Estimates, from a fitted model

For each compound: ML-estimated static dielectric constant ε(0); ML-estimated thermal conductivity [W/(m K)]; ML-estimated bulk modulus [GPa]
Sr2Si2NiO7 | 8.4, 2.69, 105
trigonal Ta2Cu4O9 (P-3c1) | 15.2, 3.04, 120
Sm2Bi4TeCl2O10 | 25.2, 0.93, 69
Ni2GaNbO6 | 15.5, 3.62, 189
V2CoS6 | 22.5, 6.3, 52
Co2Ca3Ta4O15 | 21.5, 2.25, 143
BaBr2O7Na2 | 7.8, 1.14, 33.5
Na1.32Li1.68B0.059SbO4.089 | 10.4, 2.53, 77
PbSn0.04Ti0.96O3 | 123, 2.39, 76
CrCoF5 | 6.4, 2.66, 63
Tb2MnPtO6 | 16.3, 2.54, 180
ScTaCd2O6 | 30.0, 3.06, 166
monoclinic CsK3Na2S6Te (Cc) | 7.9, 0.53, 18.1
CrHg2O5 | 10.5, 1.59, 45.3
monoclinic RbBe2V3O10 (C2/c) | 8.5, 2.19, 38.9
NiSc2Se4 | 19.2, 2.05, 66